ML estimates for possibly hypothetical materials (not first-principles results).

[ML-DFT (r2SCAN)] monoclinic Y6SbP2S3(001) surface [C2/m, #12]: adsorption energy of OOH by r2SCAN = 1.3 eV
[ML-r2SCAN+rVV10] Re(0001)/Mg2SiO4(100) interface (remark: this method failed a lab check): work of separation = 1.0 J/m²